ML estimates for possibly hypothetical materials

Within ML-r2SCAN+U, orthorhombic BeMgFeO3 (Pna21, #33) is found to have a formation enthalpy of -2.46 eV/atom.
monolayer GaTe on WSi2(110) was studied in ML-r2SCAN+rVV10 with HSE06 band edges (remark: this method failed a lab check), where its Ec − EF at the interface equals 0.52 eV.
Within ML-r2SCAN meta-GGA, LuMoAs2 (Cmmm) is found to have a formation enthalpy of -0.79 eV/atom.
Within ML-r2SCAN with HSE06 band edges, Rh2Sn on AlN(10-10) (remark: this method failed a lab check) is found to have an Ec − EF at the interface of 3.22 eV.
Within ML-r2SCAN meta-GGA, Sr14ZrGa28Sn21Ge14 (R3m) is found to have a formation enthalpy of -0.37 eV/atom.
The (332) surface plane of cubic Na3SmSb2 (Ia-3, #206) (from the bulk band edges) was studied in ML-HSE06 hybrid DFT (remark: 4f levels left out), where its valence band maximum below the vacuum level equals 3.72 eV.
SrMg2FeH8 (P-3m1) was studied in ML-r2SCAN meta-GGA, where its ε(0) equals 12.2.
The (100) surface of ZnCuScS3 (Cmcm) was studied in ML-r2SCAN meta-GGA, where its surface energy γ equals 0.53 J/m².
monoclinic ThSi8GeC10 (C2/c, #15) was studied in ML-HSE06 hybrid DFT, where its predicted band gap equals 2.03 eV.
The neutral O vacancy in triclinic YBi7W2Se2O24 (P1, #1) (O-rich) was studied in ML-r2SCAN+U, where its ΔEf equals 1.13 eV.
Within ML-r2SCAN meta-GGA, trigonal CaBiO3 (P-3m1, #164) is found to have a shear modulus of elasticity of 45.9 GPa.
trigonal Na2Ti4ZnSiO12 (P-3c1, #165) was studied in ML-r2SCAN meta-GGA, where its formation enthalpy equals -2.92 eV/atom.
Within an ML model of a dielectric-dependent hybrid + spin-orbit coupling, SrTi0.25Hf0.75O3/CaHf0.25Zr0.75O3, coherently strained to (001)-oriented La0.5Y0.5AlO3 (remark: this method failed a lab check) is found to have a valence band step from the second layer to the first layer of 0.12 eV.
Within ML-r2SCAN meta-GGA, tetragonal Mo3GeB4 (I4/mmm, #139) is found to have a Drude plasma energy ħΩ_p of 4.92 eV.
Within ML-r2SCAN+rVV10, the VSe2–1L BiOI interface is found to have a rigid work of separation of 0.25 J/m².
hexagonal Li4Sc8Ga5 (P-62m, #189) was studied in ML-r2SCAN meta-GGA, where its predicted band gap equals 0.00 eV.